Surrogate-model predictions

At the surrogate HSE06 level, Pt migration by the interstitial mechanism in Si (Fd-3m) (diamond-cubic, charge +2) shows a migration barrier of 0.78 eV. At the estimated HSE06 level, interstitial niobium (Nb_i) diffusion in hexagonal moly disulfide (P6_3/mmc) (bulk 2H, 3+ charge state) shows a migration barrier of 1.5 eV. At the ML-estimated r2SCAN level, Zn migration by the interstitial mechanism in ZrO2 (P42/nmc) (tetragonal, charge +2) shows a migration barrier of 1.74 eV. According to estimated r2SCAN, Mo migration by the interstitial mechanism in GeO2 (P3121) (α-quartz, charge +2) has a migration barrier of 1 eV. At the ML-estimated r2SCAN level, interstitial bromine (Br_i) diffusion in cubic zinc telluride (F-43m) (zinc-blende, 1+ charge state) shows a migration barrier of 0.64 eV. According to estimated r2SCAN, interstitial fluorine (F_i) diffusion in tetragonal titanium(IV) oxide (I4_1/amd) (anatase, 1- charge state) has a migration barrier of 0.56 eV. At the ML-HSE06 level, Si migration by the interstitial mechanism in LiTaO3 (R3c) (rhombohedral, charge +2) shows a migration barrier of 1.51 eV. According to ML-predicted r2SCAN, P migration by the vacancy mechanism in YOF (R-3m) (rhombohedral, on Y's site, paired with a vacancy of Y, charge -1) has a migration barrier of 3.47 eV. According to ML-predicted r2SCAN, vacancy-mediated titanium diffusion on the silicon sublattice in cubic carborundum (F-43m) (3C, 1- charge state) has a migration barrier of 4.02 eV. According to ML-HSE06, Li migration by the vacancy mechanism in In2O3 (Ia-3) (bixbyite, on In's site, paired with a vacancy of In, charge -5) has a migration barrier of 1.58 eV. According to estimated HSE06, interstitial sulfur (S_i) diffusion in cubic yttrium sesquioxide (Ia-3) (bixbyite, 2+ charge state) has a migration barrier of 1.69 eV. According to surrogate r2SCAN, vacancy-mediated phosphorus diffusion on the oxygen sublattice in trigonal silicon(IV) oxide (P3_221) (α-quartz, 1- charge state) has a migration barrier of 4.78 eV. According to surrogate r2SCAN, Ge migration by the vacancy mechanism in NiSi2 (Fm-3m) (fluorite-type, on Ni's site, paired with a vacancy of Ni) has a migration barrier of 3.2 eV. According to ML-predicted r2SCAN, interstitial ruthenium (Ru_i) diffusion in rhombohedral aluminum(III) oxide (R-3c) (corundum, 4+ charge state) has a migration barrier of 4.46 eV. According to ML-predicted HSE06, Ta migration by the interstitial mechanism in WSe2 (P63/mmc) (bulk 2H, charge 0) has a migration barrier of 1.57 eV. At the surrogate r2SCAN level, Au migration by the interstitial mechanism in InGaAs2 (P-4m2) (ordered zinc-blende, charge -1) shows a migration barrier of 0.53 eV. According to estimated r2SCAN, Sn migration by the vacancy mechanism in TiSi2 (Fddd) (C54, on Si's site, paired with a vacancy of Si) has a migration barrier of 1.36 eV. At the ML-predicted HSE06 level, interstitial indium (In_i) diffusion in hexagonal tungsten(IV) sulfide (P6_3/mmc) (bulk 2H, 1+ charge state) shows a migration barrier of 1.43 eV. According to estimated r2SCAN, vacancy-mediated indium diffusion on the carbon sublattice in cubic tantalum(IV) carbide (Fm-3m) (rock-salt) has a migration barrier of 4.66 eV. According to estimated r2SCAN, interstitial bromine (Br_i) diffusion in tetragonal tin(IV) oxide (P4_2/mnm) (rutile, 1- charge state) has a migration barrier of 0.49 eV. According to surrogate r2SCAN, interstitial bromine (Br_i) diffusion in cubic boron nitride (F-43m) (zinc-blende, 3+ charge state) has a migration barrier of 3.84 eV.